Machine-learning estimates, not calculations

With ML-estimated r2SCAN+rVV10, we obtain for tetragonal Mo5Ge3 (110) covered by orthorhombic FeAl6 (111) a W_sep of 3.3 J/m².

With ML-estimated r2SCAN+rVV10, we obtain for rhombohedral PtCoO2 (11-20) covered by cubic Co (100) a W_sep of 2.84 J/m².

Calculations on P6/mmm TiB2(10-12) on P63/mmc Ti(10-11) with ML-estimated r2SCAN+rVV10 yield a W_sep of 5.66 J/m².

With ML-estimated r2SCAN+rVV10, we obtain for cubic LuRh2 (100) covered by cubic Bi2Ir2O7 (111) a W_sep of 3.26 J/m².

With ML-estimated r2SCAN+rVV10, we obtain for Fd-3m YIr2(111) on Fd-3m HfMo2(111) a W_sep of 6.2 J/m².

With ML-estimated r2SCAN+rVV10, we obtain for the rhombohedral perovskite-structured LaAlO3 (10−10)–Zn (0001) interface (remark: this method failed a lab check: a work of adhesion's change between two substrates) a W_sep of 0.67 J/m².

With ML-estimated r2SCAN+rVV10, we obtain for tetragonal Rb2HgO2 (110) covered by tetragonal Ti2N (110) (remark: this method failed a lab check: work of separation) a W_sep of 2.11 J/m².

Calculations on cubic YSb (100) covered by tetragonal FePt (001) with ML-estimated r2SCAN+rVV10 yield a W_sep of 2.74 J/m².

With ML-estimated r2SCAN+rVV10, we obtain for cubic YZn (111) covered by hexagonal Zr (0001) a W_sep of 2.76 J/m².

Calculations on orthorhombic LaRh (010) covered by orthorhombic Ir2Si (001) with ML-estimated r2SCAN+rVV10 yield a W_sep of 3.24 J/m².

Calculations on the SiO2 (101) (α-cristobalite type)–Pb (001) interface with ML-estimated r2SCAN+rVV10 (remark: this method failed a lab check: a work of adhesion's change between two substrates) yield a W_sep of 0.22 J/m².

Calculations on the sinoite-structured Si2N2O (010)–Ca (001) interface with ML-estimated r2SCAN+rVV10 (remark: this method failed its lab check) yield a W_sep of 2.39 J/m².

With ML-estimated r2SCAN+rVV10, we obtain for trigonal NiTe2 (0001) covered by rhombohedral Sb (0001) a W_sep of 0.39 J/m².

With ML-estimated r2SCAN+rVV10, we obtain for tetragonal AgInTe2 (001) covered by cubic LiF (100) a W_sep of 0.15 J/m².

With ML-estimated r2SCAN+rVV10, we obtain for orthorhombic BaCu2Se2 (001) covered by trigonal Ta2C (10-10) (remark: this method failed a lab check: work of separation) a W_sep of 3.54 J/m².

Calculations on orthorhombic HfGe2 (001) covered by tetragonal Pa (101) with ML-estimated r2SCAN+rVV10 yield a W_sep of 3.28 J/m².

Calculations on orthorhombic TiB (001) covered by orthorhombic V2B3 (010) with ML-estimated r2SCAN+rVV10 yield a W_sep of 6.81 J/m².

With ML-estimated r2SCAN+rVV10, we obtain for Pa-3 MgSe2(100) on Fm-3m CaS(100) a W_sep of 0.38 J/m².

With ML-estimated r2SCAN+rVV10, we obtain for TiSi2 (021) (Cmcm) covered by orthorhombic Ni2Si (001) a W_sep of 3.61 J/m².

Calculations on P-3m1 Ta2C(10-10) on P4/nmm ZrS(001) with ML-estimated r2SCAN+rVV10 yield a W_sep of 2.83 J/m².

With ML-estimated r2SCAN+rVV10, we obtain for Fm-3m Pt(110) on Fm-3m Li2S(111) (remark: this method failed a lab check: work of separation) a W_sep of 1.48 J/m².

With ML-estimated r2SCAN+rVV10, we obtain for hexagonal Ti5Si3 (0001) covered by tetragonal TiAl (101) a W_sep of 3.54 J/m².

Calculations on rhombohedral CdCN2 (11-20) covered by hexagonal ZrTe (10-10) with ML-estimated r2SCAN+rVV10 (remark: this method failed a lab check: work of separation) yield a W_sep of 0.39 J/m².

With ML-estimated r2SCAN+rVV10, we obtain for Fm-3m TaC(100) on P4/nmm PbBrF(001) (remark: this method failed a lab check: work of separation) a W_sep of 0.52 J/m².

With ML-estimated r2SCAN+rVV10, we obtain for orthorhombic Cr3C2 (001) covered by cubic Al (110) a W_sep of 3.36 J/m².

With ML-estimated r2SCAN+rVV10, we obtain for monoclinic Al2O3 (100) covered by rhombohedral Pd20Te7 (11-20) (remark: this method failed a lab check: work of separation) a W_sep of 0.56 J/m².

Calculations on cubic RhSi (100) covered by cubic Au (111) with ML-estimated r2SCAN+rVV10 yield a W_sep of 2.26 J/m².

With ML-estimated r2SCAN+rVV10, we obtain for orthorhombic GeSe (100) covered by tetragonal CoPt (001) (remark: this method failed a lab check: work of separation) a W_sep of 2.54 J/m².

Calculations on tetragonal PaAs2 (001) covered by cubic Pt (100) with ML-estimated r2SCAN+rVV10 yield a W_sep of 3.77 J/m².

With ML-estimated r2SCAN+rVV10, we obtain for P6/mmm YCu5(10-10) on I-42d SiO2(001) (remark: this method failed a lab check: work of separation) a W_sep of 2.71 J/m².

Calculations on trigonal Pr2O3 (0001) covered by hexagonal AlN (10-10) with ML-estimated r2SCAN+rVV10 yield a W_sep of 2.01 J/m².

Calculations on cubic KMgF3 (100) covered by orthorhombic NiSb2 (010) with ML-estimated r2SCAN+rVV10 (remark: this method failed a lab check: work of separation) yield a W_sep of 0.23 J/m².